Estimates, from a fitted model

# ML-estimated formation enthalpy [eV/atom]; ML-estimated melting point T_m [K]; ML-estimated volume per atom V₀ [Å³ per atom]; ML-estimated thermal conductivity [W/(m K)]
KMgN: -0.45 1217 16.9 5.5
Fe2O2S: -1.23 1255 13.0 4.76
HoTl3Cr2: -0.09 1203 22 6.5
Cu3Ge2Br14: -0.56 417 30 0.94
Ba3Ir2O7: -2.07 1730 15.3 2.26
InBr3O9: -0.30 603 15.4 1.75
PdTl: -0.29 1078 19.8 41.7
Co2.89Nd0.11O4 (Fd-3m): -1.44 1853 9.4 9.1
MgSb: -0.37 999 27 2.90
Rb2NaInCl6: -1.95 912 28 0.94
Li3SbP12Se3S30: -0.41 675 24 1.39
Sn0.94Ge0.06 (I4/mmm): -0.03 489 27 34.5
SeZn3: -0.33 900 19.4 11.0
Zr0.75Re0.25Br3.1: -1.38 698 32 0.73
Sc5H3: -0.53 1422 15.6 9.3
Na3MoAs3: -0.41 933 25 1.77
Ni0.89Fe0.11O: -1.30 1947 9.3 12.6
NI: 0.57 346 28 2.59
Cu2TiO4: -1.87 1539 10.8 3.55
MgBi: -0.27 745 29 16.2
CsIN2F2 (Cmcm): -1.10 444 25 0.65
NiH2Br2O: -0.86 667 16.2 2.17
Ni4Sn14Au: -0.18 814 22 26.3
InSc: -0.54 1607 23 30.6
SrCeSe3: -2.08 1575 29 1.22
Ti2N2Se: -1.50 2056 13.0 6.5
RbTeIBr3: -0.88 619 38 0.362
Eu3O7Sb: -2.99 2121 13.6 2.50
Hf3P: -0.90 2319 19.1 3.21
Ni2Ge: -0.31 1310 11.6 22.0
BaZrFeBrO4: -2.78 1708 16.9 2.95
Sc0.97Ir2In1.03: -0.71 2101 16.3 44.3